Machine-learning estimates, not calculations

## 4H-SiC (P63mc), Mg on Si's site next to interstitial Co
surrogate HSE06 results
pair binding energy (Mg$_{\mathrm{Si}}$[0] + Co$_{\mathrm{i}}$[2+] -> (Mg$_{\mathrm{Si}}$-Co$_{\mathrm{i}}$)[2+], positive if bound): 1.29 eV